Estimates for ideal, clean interfaces

TmTl (100) on a PtGe2 (010) substrate by ML-predicted r2SCAN+rVV10 → ideal work of separation 3 J/m^2
TiSb2 (112) on a ZrS2 (0001) substrate by ML-predicted r2SCAN+rVV10 (remark: this method failed a lab check: work of separation) → ideal work of separation 0.5 J/m^2
Al (110) on a VNi3 (001) substrate by ML-predicted r2SCAN+rVV10 → ideal work of separation 4 J/m^2
R-3m LiPb(11-20) on Pnma Mg2SiO4(100) by ML-predicted r2SCAN+rVV10 (remark: this method failed a lab check: work of separation) → ideal work of separation 1.1 J/m^2
NdTe (100) on a ZnTe (110) substrate by ML-predicted r2SCAN+rVV10 (remark: this method failed a lab check: work of separation) → ideal work of separation 0.6 J/m^2
Hf2N2S (01-11) on an Y3GaO6 (110) substrate by ML-predicted r2SCAN+rVV10 → ideal work of separation 1.2 J/m^2
Sc5Ge3 (10-11) on a TlBiTe2 (0001) substrate by ML-predicted r2SCAN+rVV10 (remark: this method failed a lab check: work of separation) → ideal work of separation 1.2 J/m^2
GeS (001) on a triclinic HfZrO4 (001) [baddeleyite (001)] substrate by ML-predicted r2SCAN+rVV10 → ideal work of separation 0.6 J/m^2
Zr5Si3 (0001) on a ScTe (10-10) substrate by ML-predicted r2SCAN+rVV10 → ideal work of separation 1.4 J/m^2
Ni (100) on a SrSe (100) substrate by ML-predicted r2SCAN+rVV10 (remark: this method failed a lab check: work of separation) → ideal work of separation 1.3 J/m^2
RuAl (110) on an Al (111) substrate by ML-predicted r2SCAN+rVV10 → ideal work of separation 4.3 J/m^2
R-3c LaCuO3(10-14) on Fm-3m KF(100) by ML-predicted r2SCAN+rVV10 (remark: this method failed a lab check: work of separation) → ideal work of separation 0.3 J/m^2